Compound & Symmetry & System & Method & Remark & Result \\
\hline
Sc$_{2}$Ga$_{2}$Te(0001) slab & R$\bar{3}$m & - & ML-r2SCAN+rVV10 & - & work function 4.96 eV \\
CaHfTi$_{9}$Zn$_{15}$Si$_{3}$ & P$\bar{4}$m2 & - & ML-r2SCAN, quasi-harmonic to first order & - & r²SCAN orientation-averaged coefficient of linear thermal expansion at 300 K 11.9 ppm/°C \\
CuAs$_{2}$(100) slab & P2$_{1}$/c & from the bulk band edges & ML-r2SCAN & - & ionization potential 4.29 eV \\
TcTi2Ge & Cmce & - & ML-r2SCAN+rVV10 & - & ΔE$_{f}$ -0.59 eV/atom \\
crystalline CrMo/a-Al$_{2}$O$_{3}$ interface & - & - & ML-r2SCAN & a learned potential made the glass & W$_{sep}$ (unrelaxed) 2.53 J/m^2 \\
rock-salt CsI(100) slab & - & - & ML-r2SCAN & - & ionization potential 5.72 eV \\
RbBr$_{6}$Cl(001) slab & P1 & - & ML-r2SCAN+rVV10 & - & ionization potential 6.52 eV \\
largely disordered Cd3Y on amorphous Al2O3 with 7 O/nm² between them & - & - & ML-r2SCAN & a learned potential made the glass; this method failed a lab check & EWF 4.18 eV \\
Hg$_{2}$Ba$_{2}$S(10$\bar{1}$4) slab & R$\bar{3}$m & - & ML-r2SCAN+rVV10 & - & work function 2.55 eV \\
Lu$_{3}$Mg$_{2}$SbPd$_{3}$Pt$_{3}$ & P$\bar{3}$ & - & ML-r2SCAN & - & Drude plasma energy ħΩ_p 3.53 eV \\
Fr$_{2}$KMnF$_{6}$ & I4/mmm & - & ML-r2SCAN+U & - & average electron effective mass 7.1 m0 \\
ordered Zn$_{0.25}$Cd$_{0.75}$S(10$\bar{1}$2) slab & P6$_{3}$mc & - & ML-RPBE & - & hydrogen adsorption energy calculated with the RPBE functional 1.16 eV \\
ordered ScSeI$_{0.5}$Cl$_{0.5}$ & Pmm2 & - & ML-r2SCAN+rVV10 & - & ΔE$_{f}$ -1.98 eV/atom \\
CaLaGa & I4mm & - & ML-r2SCAN & - & ΔE$_{f}$ -0.40 eV/atom \\
amorphous Si82Hf18 oxynitride with 51% N & - & - & ML-r2SCAN+rVV10 & a learned potential made the glass & E 154 GPa \\
Bi$_{4}$As$_{2}$Se$_{3}$(0001) slab & P$\bar{3}$m1 & - & ML-r2SCAN+rVV10 & - & ionization potential 5.91 eV \\
TiSi$_{2}$(010) [Fddd] deposited on cubic NbRuSb(110) & - & - & ML-r2SCAN+rVV10 & this method failed a lab check & separation work 2.95 J/m^2 \\
LiMnNbO$_{4}$ & Amm2 & migration of the Mn vacancy, ion charge: 2, path: the easiest & ML-r2SCAN+U on a learned potential's paths & - & migration barrier 1.02 eV \\
Pnma LaFeO3(100) on Pm-3m K3OI(100) & - & - & ML-r2SCAN+rVV10 with HSE06 band edges & - & valence band offset (LaFeO$_{3}$ relative to K$_{3}$OI) -0.48 eV \\
PtInBi & F-43m & neutral Pt vacancy, Pt-rich & ML-r2SCAN & - & E$_{f}$ 1.00 eV \\
La$_{3}$AgO$_{5}$ & R3m & - & ML-r2SCAN & - & compression modulus 104 GPa \\
interface between CoAl and InAlP$_{2}$(001) & - & - & ML-r2SCAN & - & interfacial energy 1.16 J/m^2 \\
Pb$_{3}$Cu$_{3}$(PO$_{4}$)$_{4}$(111) slab & C2/c & - & ML-r2SCAN & - & E$_{surf}$ 0.55 J/m^2 \\
rhombohedral BaTiO$_{3}$(11$\bar{2}$0) deposited on orthorhombic perovskite NaMgF$_{3}$(101) & - & - & ML-r2SCAN+rVV10 & this method failed a lab check & separation work 1.25 J/m^2 \\